Nb3Ir [P4/nmm] by ML-r²SCAN => elastic shear modulus 83 GPa
Mn3 O6 Se1 [R-3, No. 148] by ML-r2SCANh => ΔHf -1.60 eV/atom
Ag2 Ni1 O4 [I4₁/a, No. 88] by ML-r2SCAN+U and HSE06 => static relative permittivity 12.3
Br5 Na1 Tl4 [Immm, No. 71] by ML-r2SCAN+rVV10 (remark: without LO-TO splitting) => highest optical phonon frequency at Γ 155 cm^-1
Fe1 Ir4 Mn2 Ru2 Zr1 [P4/mmm, No. 123] by ML-r²SCAN => compression modulus 242 GPa
Ir16 Ni5 Si5 [P4₂/mcm, No. 132] by ML-r²SCAN => elastic shear modulus 141 GPa
amorphous Be₀.₉Si₀.₁O₁.₁ on a 4H-SiC substrate by ML-r2SCAN with hybrid band edges (remark: a learned potential made the glass; this method failed a lab check) => electron barrier from the semiconductor into the insulator 2.18 eV
tungsten disilicide (110) covered by lead (111) by ML-r2SCAN+rVV10 (remark: this method failed a lab check) => work of interfacial separation per unit area 1.51 J/m²
C-terminated Ti₃AlC (111) covered by titanium nitride (001) by ML-r2SCAN+rVV10 (remark: this method failed a lab check) => work of interfacial separation per unit area 2.69 J/m²
crystalline WZrC₂/amorphous zirconia interface, with 7 interfacial O atoms per nm² by ML-r²SCAN (remark: a learned potential made the glass; this method failed a lab check) => gate electrode EWF 3.91 eV
Ag1 Ba1 H4 Na1 [P3m1, No. 156] by ML-r²SCAN => predicted bandgap energy 2.73 eV
TiNBr [Pmmn] by ML-HSE06 => predicted bandgap energy 1.27 eV